Properties predicted by machine learning for materials that may not exist (not calculations):

ML-r2SCAN meta-GGA predicts that crystalline RuW on amorphous Al2O3 (remark: a learned potential made the glass) has an unrelaxed W_sep of 2.4 J m⁻².

ML-HSE06 hybrid DFT gives the sodium uranium vanadium sulfide Na3UV2S6 (space group Cmcm) an estimated bandgap of 1.2 eV.

ML-r2SCAN meta-GGA gives Pd5Pt5Cd2 intermetallic (space group R-3m) a bare plasma frequency ω_pl of 4.7 eV.

ML-r²SCAN+rVV10 with HSE06 band edges gives Se on As's site in Bi4Sb9As3Se24 (space group C2/m) (remark: further charges may be stable) a (1+/0) CTL above the VBM of 0.4 eV.

ML-r²SCAN+rVV10 predicts that tetragonal rubidium tetrafluoroaluminate (001)/hexagonal tungsten diselenide (0001) (remark: this method failed a lab check) has a work of separation per unit area of 0.2 J m⁻².

ML-r2SCAN meta-GGA predicts that Al–Si–O glass (23.5 at.% Al, 13.8 at.% Si and 62.8 at.% O) (remark: a learned potential made the glass) has a per-atom formation energy of -3.0 eV atom⁻¹.

ML-r2SCAN meta-GGA predicts that a neutral As vacancy in ScC6As (space group P63mc) (As-rich) has a formation energy E_f of 2.5 eV.

ML-r²SCAN+rVV10 with HSE06 band edges predicts that Zn on the Cd site in cadmium zinc telluride CdZnTe2 (space group R3m) (defect formation energy minimized over growth conditions) (remark: further charges may be stable) has a defect formation enthalpy with the Fermi energy at midgap of 0.0 eV.

ML-r2SCAN meta-GGA gives the magnesium niobium oxide MgNb2O6 (space group P-1) (temp. 300 K) a lattice thermal conductivity κ_l in the absence of isotopic disorder of 6 W/mK.

ML-r2SCAN meta-GGA gives the nickel gadolinium palladium oxide Ni2GdPdO6 (space group Fm-3m) an E_f of -1.5 eV atom⁻¹.

ML-r²SCAN+rVV10 with HSE06 band edges gives Fm-3m Au(110) on P42/nmc Zn3P2(100) (remark: this method failed a lab check) a Schottky barrier to the conduction band of 0.9 eV.

ML-DD-RSH-CAM gives a native Cs interstitial in cesium rubidium calcium hydride CsRbCaH4 (space group I4mm) (remark: further charges may be stable) a (0/1-) CTL above the VBM of 5.7 eV.

ML-r2SCAN meta-GGA gives the (031) surface of La2Ni2Ge (space group Immm) a work function Φ of 2.9 eV.

ML-r²SCAN+rVV10 with HSE06 band edges predicts that an In atom occupying a Cd lattice site in Cu2CdSnTe2Se2 (space group C2) (remark: further charges may be stable) has a (1+/0) CTL above the VBM of 0.6 eV.

ML-r²SCAN with HSE06 band edges gives an O vacancy in SrSiB2O6 (space group P2_12_12_1) (remark: further charges may be stable) a (1+/0) CTL above the VBM of 3.5 eV.

ML-r2SCAN meta-GGA gives the (100) surface of CdAuO2 (space group C2/m) an ionization energy of 5.1 eV.

ML-r2SCAN meta-GGA gives the nickel arsenide Ni12As5 (space group I4/m) an estimated bandgap of 0.0 eV.

ML-DD-RSH-CAM predicts that an O vacancy in hafnium tin oxide Hf3SnO7 (space group Pca2_1) (remark: further charges may be stable) has a (1+/0) CTL above the VBM of 2.5 eV.

ML-r²SCAN+rVV10 with HSE06 band edges gives P41212 Ti5Si4(001) on P-3m1 HfS2(0001) (remark: this method failed a lab check) a Schottky barrier to the conduction band of 0.3 eV.

ML-r2SCAN meta-GGA gives Pa2Al5P3O20 (space group R3m) an electron effective mass m* of 46 m0.

ML-r2SCAN meta-GGA predicts that largely disordered RhTi on an amorphous hafnium oxide substrate (remark: a learned potential made the glass; this method failed a lab check) has an EWF of 3.9 eV.

ML-r2SCAN meta-GGA gives Sr5Al6 intermetallic (space group C2/m) an estimated bandgap of 0.0 eV.

ML-r2SCAN meta-GGA gives the (0001) surface plane of PdAl2 intermetallic (space group P6_3/mmc) a surface energy of 1.3 J m⁻².

ML-r²SCAN+rVV10 with HSE06 band edges predicts that interstitial H in GeSe (space group Pnma) (in the growth that favours it most) (remark: further charges may be stable) has a defect formation enthalpy with the Fermi energy at midgap of 1.6 eV.

ML-r²SCAN with HSE06 band edges predicts that Te on Fr's site in Fr3KTe2O8 (space group P-3m1) (in the growth that favours it most) (remark: further charges may be stable) has a defect formation enthalpy with the Fermi energy at midgap of 1.4 eV.

ML-r2SCAN meta-GGA predicts that NiPt2 intermetallic (space group P6_3/mmc) has an E_f of -0.1 eV atom⁻¹.

ML-HSE06 hybrid DFT gives CdHfSiO5 (space group C2/c) a static dielectric constant of 25.

ML-r2SCAN meta-GGA gives Sc4GaGe (space group P4/mmm) a B_0 of 76 GPa.

ML-r²SCAN+rVV10 with HSE06 band edges predicts that 1L-Bi2Te3 supported on tungsten (110) (remark: this method failed a lab check) has a Schottky barrier to the conduction band of -0.6 eV.

ML-r2SCAN meta-GGA gives P as a dilute alloying solute in Ti (space group P6_3/mmc) an enthalpy of solution from the pure element of -1.8 eV.

ML-r2SCAN meta-GGA gives Ta5Rh2W5 intermetallic (space group C2/m) a B_0 of 266 GPa.

ML-HSE06 hybrid DFT gives Ga17Al12 intermetallic (space group I-43m) an estimated bandgap of 0.0 eV.